Machine-learning estimates, not calculations

## cubic trivanadium silicide (100)/hexagonal molybdenum disulfide (0001) stack
ML-predicted r²SCAN+rVV10 results
remark: this method failed a lab check: work of separation
work of interfacial separation: 1.5 J/m²

## cubic iridium (100)/hexagonal tungsten diboride (0001) stack
ML-predicted r²SCAN+rVV10 results
work of interfacial separation: 7.24 J/m²

## trigonal silicon ditelluride (0001)/cubic copper (100) stack
ML-predicted r²SCAN+rVV10 results
work of interfacial separation: 1.57 J/m²

## Ti(0001) on HfO2(100) (polar orthorhombic hafnia structure)
ML-predicted r²SCAN+rVV10 results
remark: this method failed a lab check: a work of adhesion's change between two substrates
work of separation (WoS): 3.08 J/m²

## P4/mbm Hf3Ge2(110) on Pm-3m YZn(110)
ML-predicted r²SCAN+rVV10 results
work of interfacial separation: 3.38 J/m²

## rhombohedral germanium telluride (11-20)/cubic cadmium selenide (110) stack
ML-predicted r²SCAN+rVV10 results
work of interfacial separation: 0.66 J/m²

## cubic silver (111)/tetragonal Mo3B2 (201) stack
ML-predicted r²SCAN+rVV10 results
work of interfacial separation: 2.6 J/m²

## cubic rhodium (100)/cubic MgPd (110) stack
ML-predicted r²SCAN+rVV10 results
work of interfacial separation: 3.9 J/m²

## cubic YMg (100)/tetragonal zirconium monosulfide (001) stack
ML-predicted r²SCAN+rVV10 results
work of interfacial separation: 1.54 J/m²

## R-3m SmSI(0001) on P42/mnm SnO2(100)
ML-predicted r²SCAN+rVV10 results
work of interfacial separation: 0.18 J/m²

## cubic gold (100)/tetragonal MnGa (001) stack
ML-predicted r²SCAN+rVV10 results
work of interfacial separation: 3.54 J/m²

## cubic MgAu (111)/tetragonal cadmium diarsenide (100) stack
ML-predicted r²SCAN+rVV10 results
remark: this method failed a lab check: work of separation
work of interfacial separation: 1.36 J/m²

## cubic VIr3 (100)/cubic ThRh3 (100) stack
ML-predicted r²SCAN+rVV10 results
work of interfacial separation: 6.08 J/m²

## P63/mmc Pm(0001) on P42/mnm FeGa3(101)
ML-predicted r²SCAN+rVV10 results
remark: this method failed a lab check: work of separation
work of interfacial separation: 3.03 J/m²

## cubic potassium (100)/orthorhombic strontium hydride (100) stack
ML-predicted r²SCAN+rVV10 results
remark: this method failed a lab check: work of separation
work of interfacial separation: 0.28 J/m²

## La(001) on HfN(110) (rock salt structure)
ML-predicted r²SCAN+rVV10 results
remark: this method has passed no lab check, and failed one on pairs that react
work of separation (WoS): 2.96 J/m²